Rough figures, taken from calculations and perturbed at random

Within approximate HSE06, Cl at a site normally held by O with the Ge-on-Al substitution as its nearest neighbour in α-Al2O3 is found to have a binding energy (positive if they attract) (Cl_O(+1) + Ge_Al(-1) → Cl_O–Ge_Al(0)) of 1.11 eV.
Within approximate HSE06, the nearest-neighbour configuration of the Sc-on-Hf substitution and La on the Hf sublattice in HfO2 [Pca21] (remark: the host may rearrange around La_Hf–Sc_Hf(0)) is found to have a transition level above valence band (0/-2) of 0.99 eV.